Ba₂BiO₄ (P1), Cl substitutional on O (ClO), growth conditions giving the lowest defect formation energy by ML-r2SCAN with HSE06 band edges (remark: further charges may be stable) -> formation energy in the +1 charge state with the Fermi level at the valence band maximum 1.37 eV
ordered Al₀.₅In₀.₅Au₂ (C2/m) by ML-r²SCAN -> optical reflectivity R at 450 nm 65.1 %
In₃Au₂Bi₂ (Cmmm) by ML-r2SCAN+rVV10 -> crystallographic density D_x 10.7 g/cm³
Ca₂SiSe₄ (Pnma), Li substitutional on Ca (LiCa), growth conditions giving the lowest defect formation energy by ML-r2SCAN+rVV10 with HSE06 band edges (remark: further charges may be stable) -> formation energy in the +1 charge state with the Fermi level at the valence band maximum 0.76 eV
Mn₁₅Mo (Cmmm) by ML-r²SCAN -> volume-normalized absorption cross section of a small nanosphere in water (400–700 nm) 13.6 μm²/μm³
ZrRuO₄ (Immm) by ML-r²SCAN -> Weiss temperature θ_W -312 K
LaSn₄ (I4/mmm) by ML-r²SCAN -> second-order elastic constant C11 72 GPa
Ge₂Pd₆P₃ (P6̄2m) by ML-r²SCAN -> electronic density of states at the Fermi level N(E_F) 0.365 per eV per atom